Output of a DFT surrogate:

We ran ML-HSE06 hybrid DFT on HgFe2(AsO4)2(OH)2 (P2_1/c, #14) and found that its electronic contribution to the dielectric constant is 3.76.

When P-421c Pd4S(100) on P63/mmc MoTe2(0001) is calculated with ML-r2SCAN+rVV10 (remark: this method failed a lab check), the work of interfacial separation is 1.53 J/m^2.

When amorphous zinc-aluminum-sulfur (58 at.% Zn, 29 at.% Al and 13 at.% S) is calculated with ML-r2SCAN+rVV10 (remark: a learned potential made the glass), the dens. is 4.61 g/cm^3.

When Pbcn W2C(010)/P4_2/mnm GeO2(100) is calculated with ML-r2SCAN+rVV10 with HSE06 band edges (remark: this method failed a lab check), the Schottky barrier height for electrons is 0.21 eV.

We ran ML-r2SCAN+rVV10 on TlAg3Sc6SnTe13 (R3) and found that its enthalpy of formation is -0.95 eV/atom.

When silver vacancy diffusion in SrTbAgTe3 (Cmcm, #63) (ion charge: 1, path: the easiest) is calculated with ML-HSE06 on a learned potential's paths, the barrier height for migration is 1.18 eV.

When a BiLi3Br6(0001) slab (R-3, #148) is calculated with ML-r2SCAN meta-GGA, the ionization energy is 7.16 eV.

When Pm-3m SrTl(110) on R3m NiS(11-20) is calculated with ML-r2SCAN+rVV10 (remark: this method failed a lab check), the work of interfacial separation is 2.00 J/m^2.

When Fe2Pt3Ge5 (I-43m, #217) is calculated with ML-r2SCAN meta-GGA, the predicted energy band gap is 0.00 eV.

When MgV2Se3 (Ibam, #72) is calculated with ML-r2SCANh, the low-frequency dielectric constant is 10.5.

We ran ML-r2SCAN+U+rVV10 on MgCoO2 (P4/mmm, #123) and found that its enthalpy of formation is -2.15 eV/atom.

We ran ML-HSE06 hybrid DFT on CuCoPdS4 (Imma, #74) and found that its predicted energy band gap is 0.58 eV.

We ran ML-r2SCAN+rVV10 on Cu2MgAl3PS5 (P-4, #81) and found that its bulk elastic modulus is 83 GPa.

When RuIrGa4 (Cm, #8) is calculated with ML-r2SCAN meta-GGA, the enthalpy of formation is -0.39 eV/atom.

When crystalline Ta3Ti on top of a-HfO2, with 2 interfacial O atoms per nm² is calculated with ML-r2SCAN meta-GGA (remark: a learned potential made the glass), the work of separation W_sep without relaxation is 3.42 J/m^2.

When Sc3O2F5 (Pnma) is calculated with ML-r2SCAN meta-GGA (remark: without LO-TO splitting), the highest Γ-point phonon frequency is 672 1/cm.